Compound	Symmetry	System	Functional	Ionization potential [eV]
BaF6RbZn (101) surface	Imma, #74	from the bulk band edges	ML-r2SCAN meta-GGA	7.0